Properties predicted by machine learning for known or invented materials.

Li_i in silver tantalate (R-3c, rhombohedral) was studied in ML-hybrid DFT (HSE06) (remark: further charges may be stable), where its (0/+) defect level above the top of the valence band equals 3.4 eV.
Within ML-DD-RSH-CAM, C_P in BaP10 (Cmc21, orthorhombic) (remark: further charges may be stable) is found to have a (0/+) defect level above the top of the valence band of 0.2 eV.